1. crystalline Nb3Pd on amorphous ZrO2: ML-DFT (r2SCAN) (remark: a learned potential made the glass; this method failed a lab check) effective work function 3.8 eV
2. crystalline IrWC2 gate on Al2O3, with 7 interfacial O atoms per nm²: ML-DFT (r2SCAN) (remark: a learned potential made the glass; this method failed a lab check) effective work function 5.1 eV
3. Rh3W gate on ZrO2, with 4.5 interfacial O atoms per nm²: ML-DFT (r2SCAN) (remark: a learned potential made the glass; this method failed a lab check) effective work function 4.9 eV
4. Pb3Sc gate on Al2O3, with 4.5 interfacial O atoms per nm²: ML-DFT (r2SCAN) (remark: a learned potential made the glass; this method failed a lab check) effective work function 4.3 eV